Machine-learning estimates, not calculations

Calculations on Hf on Si's site next to Si on O's site in α-quartz SiO2 (P3221) with ML-HSE06 yield a reaction energy gain for Hf_Si(0) + Si_O(0) → Hf_Si–Si_O(0) of 0.33 eV. Calculations on substitutional Li on the Al sublattice next to Sb replacing an Al atom in wurtzite AlN (P63mc) with surrogate HSE06 (remark: shallow levels aren't counted) yield a location of ε(+2/+1) above the valence band edge of 0.26 eV.